Machine-learning estimates (not first-principles results)

orthorhombic VTiKF6 in Imma; ML-r²SCAN+U (remark: without LO-TO splitting); highest zone-center phonon: 562 cm⁻¹